Estimates, from a fitted model

For each compound: ML-estimated formation enthalpy [eV/atom]; ML-estimated thermal conductivity [W/(cm K)]; ML-estimated mean atomic volume [Å³/atom]; ML-estimated Debye temperature [K]
Rb₂NaEuI₆: -1.59, 0.0065, 44.7, 107
Al₂₁Ni₈ (I4₁/a): -0.43, 0.50, 14.28, 542
RuCu (P6₃/mmc): 0.15, 0.481, 12.83, 400
ErAlBr₆: -1.78, 0.0074, 32.9, 130
YbCoS₃: -1.28, 0.0272, 17.99, 306
RbTc2H9O9: -1.25, 0.0142, 10.81, 298
GeC: 0.12, 5.4, 11.92, 741
TbY: -0.07, 0.103, 32.4, 190
AlWPd2 (Fm-3m): -0.38, 0.190, 14.60, 260
AlPO3: -2.76, 0.108, 12.37, 528
Li₂Mo₃O₁₀: -2.09, 0.0308, 12.95, 336
Tb₃.₁Sc₀.₉S₆: -2.33, 0.0142, 21.5, 304
CS₃: 0.14, 0.0378, 21.0, 224
MnH₂NO₃: -0.95, 0.0176, 10.46, 332
Tl3Te2Au (I4132): -0.25, 0.00386, 29.8, 110
Mg₂Te₃O₇.₉₉S₀.₀₁: -1.80, 0.0198, 14.53, 317
LuSe₃ (Pm3̄n): -1.24, 0.098, 23.4, 195
Ti₂Cr₄CdSb₂O₂₂: -1.90, 0.0221, 14.70, 348
YBrS (P4/nmm): -2.33, 0.0280, 28.6, 210
MgCl1.95F0.05 (R-3m): -2.25, 0.0393, 22.0, 290
Li₂H₂TeO₅: -1.56, 0.0210, 9.88, 433
BeTe2Se2: -0.30, 0.0148, 25.8, 194
In₂AsO₂: -1.27, 0.0439, 17.51, 258
TmFe₂Al₁₀: -0.32, 0.059, 15.57, 491
TaNi2Bi: -0.19, 0.108, 15.56, 193
Sr₂AsH₄F₁₃: -2.65, 0.0107, 11.87, 285
Co₂₃O₆: -0.35, 0.165, 10.85, 370
RuSbO₄: -1.36, 0.150, 11.05, 536
BaLuI5: -1.72, 0.00481, 42.2, 114
GeSnO₄: -1.96, 0.369, 10.64, 614
Br₃CdK: -1.48, 0.0056, 30.3, 155
Cr4Sc2O15 (P-1): -2.18, 0.0326, 15.13, 343